- triclinic Bi6CrY2As3O18 (No. 1), (100)-oriented surface, from the bulk band edges: ML-HSE06 VBM depth below vacuum 5.53 eV
- cubic SnSr3O (No. 221), (221)-oriented surface, from the bulk band edges: ML-r²SCAN VBM depth below vacuum 2.37 eV
- monoclinic Co5KS8 (No. 12), (111)-oriented surface, from the bulk band edges: ML-r2SCAN+rVV10 VBM depth below vacuum 4.71 eV
- monoclinic NbLuO4 (No. 13), (11-1)-oriented surface, from the bulk band edges: ML-HSE06 VBM depth below vacuum 8.28 eV
- SrTiO3 (Pm-3m), (100) surface, from the bulk band edges: ML-HSE06 VBM depth below vacuum 6.06 eV
- monoclinic Si2OS3 (No. 13), (22-1)-oriented surface, from the bulk band edges: ML-HSE06 VBM depth below vacuum 7.52 eV
- monoclinic VMg3O4 (No. 13), (011)-oriented surface, from the bulk band edges: ML-HSE06 VBM depth below vacuum 3.20 eV
- hexagonal Be4Pb2O7 (No. 186), (11-20)-oriented surface, from the bulk band edges: ML-r²SCAN VBM depth below vacuum 6.13 eV
- CdV4O9 (P2/c), (100) surface, from the bulk band edges: ML-r2SCAN+U VBM depth below vacuum 5.31 eV
- tetragonal NbNaKOF5 (No. 129), (101)-oriented surface, from the bulk band edges: ML-HSE06 VBM depth below vacuum 8.46 eV
- orthorhombic Lu2CdO4 (No. 62), (210)-oriented surface, from the bulk band edges: ML-HSE06 VBM depth below vacuum 6.63 eV
- monoclinic VTl3F6 (No. 14), (010)-oriented surface, from the bulk band edges: ML-r2SCAN+U VBM depth below vacuum 5.21 eV
- monoclinic Sn2Zn2As3P (No. 5), (001)-oriented surface, from the bulk band edges: ML-r2SCAN+rVV10 VBM depth below vacuum 4.68 eV
- Ga5O7(OH) (P63mc), (10-10) surface, from the bulk band edges: ML-HSE06 VBM depth below vacuum 8.70 eV
- BaS2 (I4/mcm), (101) surface, from the bulk band edges: ML-r²SCAN VBM depth below vacuum 3.95 eV
- triclinic CdLiBO3 (No. 2), (1-10)-oriented surface, from the bulk band edges: ML-r²SCAN VBM depth below vacuum 6.21 eV
- triclinic CaVO5As (No. 2), (001)-oriented surface, from the bulk band edges: ML-HSE06 VBM depth below vacuum 6.00 eV
- monoclinic WCdSr2S6 (No. 14), (10-1)-oriented surface, from the bulk band edges: ML-HSE06 VBM depth below vacuum 6.24 eV
- orthorhombic Nb3NaO8 (No. 59), (100)-oriented surface, from the bulk band edges: ML-HSE06 VBM depth below vacuum 7.77 eV
- monoclinic Ti5Sr4Si4O22 (No. 12), (20-1)-oriented surface, from the bulk band edges: ML-HSE06 VBM depth below vacuum 8.09 eV
- tetragonal V4LiO4F (No. 87), (312)-oriented surface, from the bulk band edges: ML-HSE06 VBM depth below vacuum 3.04 eV
- Na2AuSb (Cmcm), (100) surface, from the bulk band edges: ML-r2SCAN+rVV10 VBM depth below vacuum 2.68 eV
- ZnSnF6 (R-3), (0001) surface, from the bulk band edges: ML-r2SCAN+U VBM depth below vacuum 11.02 eV
- orthorhombic Ge4OSe3 (No. 31), (010)-oriented surface, from the bulk band edges: ML-r2SCAN+rVV10 VBM depth below vacuum 4.66 eV
- monoclinic Ta3LiS8 (No. 15), (001)-oriented surface, from the bulk band edges: ML-r²SCAN VBM depth below vacuum 6.33 eV
- orthorhombic SnLa2O5 (No. 62), (012)-oriented surface, from the bulk band edges: ML-HSE06 VBM depth below vacuum 6.74 eV
- thiospinel Cr2MgS4, (111)-oriented surface, from the bulk band edges: ML-HSE06 VBM depth below vacuum 5.79 eV
- monoclinic BaPbP2O8 (No. 12), (11-2)-oriented surface, from the bulk band edges: ML-r²SCAN VBM depth below vacuum 7.86 eV
- rhombohedral CaRb4F6 (No. 167), (01-12)-oriented surface, from the bulk band edges: ML-HSE06 VBM depth below vacuum 7.10 eV
- triclinic Ta2Cu3O8 (No. 2), (011)-oriented surface, from the bulk band edges: ML-HSE06 VBM depth below vacuum 7.88 eV
- RbKLi2S2 (P4mm), (100) surface, from the bulk band edges: ML-HSE06 VBM depth below vacuum 4.46 eV
- tetragonal GaTlCs2O4 (No. 82), (130)-oriented surface, from the bulk band edges: ML-HSE06 VBM depth below vacuum 5.35 eV